Ba4Te3NbO12 in R-3m by ML-r²SCAN (remark: without LO-TO splitting) -> highest optical phonon frequency at Γ 766 cm-1